# Machine-learning estimates for materials that may not exist (not calculations)

| compound | symmetry | system | method | remark | result |
|---|---|---|---|---|---|
| La16In6Sb2W | P-1 | (001) surface | ML-r²SCAN | - | E_ads of H₂O (r2SCAN) -1.0 eV |
| (111)-oriented Hf₄ScN₅ surface | P4₂22, #93 | - | ML-r²SCAN | - | surface energy γ 2.0 J/m2 |
| amorphous Sn62Al24Ga10Zr4 oxide | - | - | ML-r2SCAN with HSE06's shift | a learned potential made the glass; this method failed a lab check | predicted optical band gap (Tauc) 2.8 eV |
| F-43m GaAs(111)A on Pnma GeS(100) | - | - | ML-r2SCAN+rVV10 with HSE06 band edges | - | hole barrier from GaAs into GeS 0.6 eV |
| Al₀.₈₇₅Ga₀.₁₂₅As₀.₅P₀.₅/In₀.₅₆₂₅Al₀.₁₂₅Ga₀.₃₁₂₅As heterojunction, strained to Si (001) | - | - | ML-HSE06 + spin-orbit coupling | this method failed a lab check | electron barrier from Al₀.₈₇₅Ga₀.₁₂₅As₀.₅P₀.₅ into In₀.₅₆₂₅Al₀.₁₂₅Ga₀.₃₁₂₅As -0.1 eV |
| (101̄)-oriented C₁₈H₁₆LaN₁₄O₂ surface | P1̄, #2 | from the bulk band edges | ML-r2SCAN+rVV10 | - | ionization energy 5.8 eV |
| ML MoS₂/TaS₂ interface | - | - | ML-r2SCAN+rVV10 with HSE06 band edges | this method failed a lab check | φBn 1.7 eV |
| Ni2Si on GaN(10-10) | - | - | ML-r²SCAN | - | interface energy E_int 1.8 J/m2 |
| P-3m1 BaMg2Sb2(0001) on I-42m Cu2CdGeSe4(001) | - | - | ML-r2SCAN+rVV10 with HSE06 band edges | - | hole barrier from BaMg₂Sb₂ into Cu₂CdGeSe₄ 0.7 eV |
| ZnCa₃/a-HfO₂ gate stack | - | - | ML-r²SCAN | a learned potential made the glass | unrelaxed work of separation 2.8 J/m2 |
| CoGa₂O₄ | P4₂/mbc, #135 | - | ML-r²SCAN | without LO-TO splitting | highest-frequency Γ mode without LO–TO splitting 711 cm-1 |
| In₀.₅Al₀.₅As₀.₆₂₅Sb₀.₃₇₅/HgCdSe (Hg content 6.25%) heterojunction, strained to InAs (001) | - | - | ML-HSE06 + spin-orbit coupling | this method failed a lab check | electron barrier from In₀.₅Al₀.₅As₀.₆₂₅Sb₀.₃₇₅ into Hg₀.₀₆₂₅Cd₀.₉₃₇₅Se -0.7 eV |